the junction between In0.875Ga0.125P0.6875Sb0.3125 and GaAsSb (93.75% Sb) grown on GaSb(001) was studied in ML-HSE06 with spin–orbit coupling (remark: this method failed a lab check), where its valence band discontinuity ΔE_v (positive if higher in In0.875Ga0.125P0.6875Sb0.3125) equals -0.40 eV. the junction between InGaAs (18.75% In) and InAlP (50% In) grown on Al0.6875Ga0.3125As(110) was studied in ML-HSE06 with spin–orbit coupling (remark: this method failed a lab check), where its valence band discontinuity ΔE_v (positive if higher in In0.1875Ga0.8125As) equals 0.85 eV. the junction between InAlN (31.25% In) and AlGaN (87.5% Al) grown on GaN(10−10) was studied in ML-HSE06 with spin–orbit coupling (remark: this method failed a lab check), where its valence band discontinuity ΔE_v (positive if higher in In0.3125Al0.6875N) equals 0.42 eV. the junction between In0.5625Al0.1875Ga0.25As and In0.0625Al0.25Ga0.6875As0.4375Sb0.5625 grown on InP(001) was studied in ML-HSE06 with spin–orbit coupling (remark: this method failed a lab check), where its valence band discontinuity ΔE_v (positive if higher in In0.5625Al0.1875Ga0.25As) equals -0.47 eV.